# A fitted model's guesses for materials that may not exist (not simulated directly)

Cd₃Ta₂O₇ (I4/mmm, no. 139) by ML-r²SCAN -> unscreened plasma energy (minimum over polarisation directions) 0.73 eV
Ti₂Pt₂Zn (Immm, no. 71) by ML-r²SCAN -> unscreened plasma energy (minimum over polarisation directions) 2.94 eV
MgNiRh (P4/nmm, no. 129) by ML-r²SCAN -> unscreened plasma energy (minimum over polarisation directions) 4.26 eV
CaMg₂Pd₂ (P4/mbm, no. 127) by ML-r²SCAN -> unscreened plasma energy (minimum over polarisation directions) 4.87 eV
ZrTaTe₆ (Pm, no. 6) by ML-r²SCAN -> unscreened plasma energy (minimum over polarisation directions) 0.86 eV
PdMgCu (I4mm, no. 107) by ML-r²SCAN -> unscreened plasma energy (minimum over polarisation directions) 7.16 eV
La2IrAgIn (P21/m) by ML-r²SCAN -> unscreened plasma energy (minimum over polarisation directions) 2.28 eV
Ba₆RhSb₂ (P6̄2m, no. 189) by ML-r²SCAN -> unscreened plasma energy (minimum over polarisation directions) 1.06 eV
BaCu₂As₂ (I4/mmm, no. 139) by ML-r²SCAN -> unscreened plasma energy (minimum over polarisation directions) 2.95 eV
ScBaAs₂ (P4/nmm, no. 129) by ML-r²SCAN -> unscreened plasma energy (minimum over polarisation directions) 0.69 eV
HfZnIn (Cmcm, no. 63) by ML-r²SCAN -> unscreened plasma energy (minimum over polarisation directions) 3.32 eV
RuCoPdAu (I4̄m2, no. 119) by ML-r²SCAN -> unscreened plasma energy (minimum over polarisation directions) 3.56 eV
Pd₄Au₄Ca (I4/mmm, no. 139) by ML-r²SCAN -> unscreened plasma energy (minimum over polarisation directions) 5.06 eV
Ba₂SrNb₂As₄ (C2/m, no. 12) by ML-r²SCAN -> unscreened plasma energy (minimum over polarisation directions) 0.92 eV
CaTiNi (P4/nmm, no. 129) by ML-r²SCAN -> unscreened plasma energy (minimum over polarisation directions) 2.04 eV
La₂YGe₂ (P4/mbm, no. 127) by ML-r²SCAN -> unscreened plasma energy (minimum over polarisation directions) 1.71 eV
Sc₂FeGa₅ (Amm2, no. 38) by ML-r²SCAN -> unscreened plasma energy (minimum over polarisation directions) 2.23 eV
Sc₄As₃Se (P6₃/mmc, no. 194) by ML-r²SCAN -> unscreened plasma energy (minimum over polarisation directions) 1.30 eV
La2ZnIn (P4/mmm) by ML-r²SCAN -> unscreened plasma energy (minimum over polarisation directions) 3.17 eV
Ca₇Ti₃Zn₃Au₃ (Pm3̄m, no. 221) by ML-r²SCAN -> unscreened plasma energy (minimum over polarisation directions) 1.38 eV
CaGe₅ (Cmmm, no. 65) by ML-r²SCAN -> unscreened plasma energy (minimum over polarisation directions) 3.62 eV
ScHfCu₂Ga₂ (P3m1, no. 156) by ML-r²SCAN -> unscreened plasma energy (minimum over polarisation directions) 3.01 eV
Ba₃NiRh₂In₂Ca (Amm2, no. 38) by ML-r²SCAN -> unscreened plasma energy (minimum over polarisation directions) 2.18 eV
Ta₂Nb₂Pd (Fmmm, no. 69) by ML-r²SCAN -> unscreened plasma energy (minimum over polarisation directions) 4.72 eV
Sr₂NiCu₃Si₂ (P3m1, no. 156) by ML-r²SCAN -> unscreened plasma energy (minimum over polarisation directions) 1.48 eV
Ir₂Fe₃Si (P6₃/mmc, no. 194) by ML-r²SCAN -> unscreened plasma energy (minimum over polarisation directions) 2.86 eV
Zr₈Bi (I4/mmm, no. 139) by ML-r²SCAN -> unscreened plasma energy (minimum over polarisation directions) 2.82 eV
TiMn₈Nb₃₈Ir₇ (P6̄m2, no. 187) by ML-r²SCAN -> unscreened plasma energy (minimum over polarisation directions) 2.35 eV
YNi2Ga (P63/mmc) by ML-r²SCAN -> unscreened plasma energy (minimum over polarisation directions) 4.15 eV
TaFeRhGa (I-4m2) by ML-r²SCAN -> unscreened plasma energy (minimum over polarisation directions) 2.17 eV
LaNiIrGe₂ (I4̄m2, no. 119) by ML-r²SCAN -> unscreened plasma energy (minimum over polarisation directions) 3.41 eV
Ca₄ScSe₅ (I4/m, no. 87) by ML-r²SCAN+rVV10 -> unscreened plasma energy (minimum over polarisation directions) 2.06 eV